Rough figures, taken from calculations and perturbed at random

Formula & System & Theory & Remark & Result \\
\hline
α-quartz SiO2 & As on Si's site next to a vacancy of O & approximate HSE06 & the host may rearrange around As_Si–v_O(+1) & binding energy evaluated at mid-gap 2.81 eV \\
bixbyite In2O3 & Zr atom occupying an In site paired with a missing O atom & approximate HSE06 & - & +2/+1 ionization level above the VBM 2.66 eV \\